{"compound": "Y11RhF36", "space_group": "P1", "method": "ML-r²SCAN", "effective mass of holes [m₀]": 48}
{"compound": "KNaBi2Te4", "space_group": "R-3m", "method": "ML-r²SCAN", "effective mass of holes [m₀]": 1.00}
{"compound": "BaBi2Te4", "space_group": "Cmcm", "method": "ML-r2SCAN+rVV10", "effective mass of holes [m₀]": 0.65}
{"compound": "V2W2O11", "space_group": "Pbam", "method": "ML-r²SCAN", "effective mass of holes [m₀]": 3.3}
{"compound": "NaSn2IBr4", "space_group": "C2/m", "method": "ML-r2SCAN+rVV10", "effective mass of holes [m₀]": 1.05}
{"compound": "Nb2Ge2As3HAu2O18", "space_group": "P-3", "method": "ML-r²SCAN", "effective mass of holes [m₀]": 9.5}
{"compound": "Na2HgGeS4", "space_group": "I-42m", "method": "ML-r²SCAN", "effective mass of holes [m₀]": 1.26}
{"compound": "CdLa2S4", "space_group": "Cmcm", "method": "ML-r²SCAN", "effective mass of holes [m₀]": 1.50}
{"compound": "Ag3AsS4", "space_group": "Pmn21", "method": "ML-r²SCAN", "effective mass of holes [m₀]": 1.16}
{"compound": "Sr2O(BO3)", "space_group": "P2_1/c", "method": "ML-r2SCAN+U", "effective mass of holes [m₀]": 9.0}
{"compound": "K2C6O4Cl2·2H2O", "space_group": "P2_1/c", "method": "ML-r2SCAN+rVV10", "effective mass of holes [m₀]": 4.6}
{"compound": "Hg3OF11", "space_group": "P21", "method": "ML-r2SCAN+U+rVV10", "effective mass of holes [m₀]": 11.3}